* single-layer PbI₂/Ta (111): ML-r2SCAN+rVV10 unrelaxed work of adhesion 1.0 J/m^2
* melt-quenched amorphous Mg–Al–O (27.3 at.% Mg, 18.2 at.% Al and 54.5 at.% O): ML-r2SCAN+rVV10 (remark: a learned potential made the glass) ΔEf -3.0 eV atom⁻¹
* cadmium germanium nitride (CdGeN₂) (space group I4̄2d), O_{N}: ML-r2SCAN with HSE06 band edges (remark: further charges may be stable) (0/+) thermodynamic transition level above the valence band edge 2.0 eV
* AcHIBr (space group C2): ML-r2SCAN+rVV10 hole mass 2.2 m_e
* Bi₄CoO₂₄Sc₃W₄ (space group P1): ML-HSE06 estimated Eg 2.8 eV
* Sc3Ni3C2N2O (space group C2): ML-r²SCAN compression modulus 191 GPa
* orthorhombic FeP₂ (101) with a rhombohedral Bi₃Se₄ (0001) overlayer: ML-r2SCAN+rVV10 with HSE06 band edges (remark: this method failed a lab check) electron injection barrier 0.7 eV
* Mo (110) deposited on LiNbO₃ (112̄0): ML-r2SCAN+rVV10 with HSE06 band edges electron injection barrier 0.9 eV
* O₁₆Po₇Sn (space group C2): ML-PBEsol estimated Eg 2.3 eV
* ordered Rb₂S₀.₈Se₀.₂ (space group I4/m): ML-HSE06 estimated Eg 2.8 eV
* C₈H₆Cl₂HgN₄ (space group P2₁/c): ML-r2SCAN+rVV10 compression modulus 16 GPa
* GaP (space group F-43m), P and Ga on each other's sites, charge: 0: ML-r²SCAN formation energy of a pair of neighbouring anti-site defects 3.2 eV
* CeTiSi (space group I4/mmm): ML-r²SCAN ħω_p 1.9 eV
* stannite CuInSe₄Zn₂, Cu–Zn antisite pair, charge: 0: ML-r²SCAN formation energy of a pair of neighbouring anti-site defects 0.2 eV
* amorphous Si52Y42Al6 oxynitride with 33% N: ML-r²SCAN (remark: a learned potential made the glass) formation energy E_f -2.7 eV atom⁻¹
* melt-quenched amorphous Ti–Nb–Hf–O (16.5 at.% Ti, 13.1 at.% Nb, 1.6 at.% Hf and 68.8 at.% O): ML-r2SCAN+rVV10 (remark: a learned potential made the glass) Young modulus 98 GPa
* AgPSe₄Sr (space group P1̄): ML-r2SCAN+rVV10 E_form -0.8 eV atom⁻¹
* (112̄2) PSTi₆ surface (space group P3̄1c): ML-PBEsol workfunction 3.7 eV
* U6Co (space group I4/mcm): ML-r²SCAN shear modulus of elasticity 69 GPa
* SbTl/a-Al₂O₃ gate stack: ML-r²SCAN (remark: a learned potential made the glass; this method failed a lab check) effective workfunction Φ_eff 4.0 eV
* Mg₂O₁₂Sr₆Ti (space group C2/m): ML-r2SCAN+U E_form -2.8 eV atom⁻¹
* (1 0 0) B₂FKLi₆O₆ surface (space group Pnma), from the bulk band edges: ML-HSE06 ionisation energy 5.8 eV
* melt-quenched amorphous GaSbTeSe (atomic ratio Ga:Sb:Te:Se = 7:47:14:32): ML-r2SCAN+D3 (remark: a learned potential made the glass) formation energy E_f -0.1 eV atom⁻¹
* melt-quenched amorphous Sr–Si–Al–O–N (23.3 at.% Sr, 16 at.% Si, 6.4 at.% Al, 33.7 at.% O and 20.7 at.% N): an ML model of a learned potential ρ_mass 3.8 g cm⁻³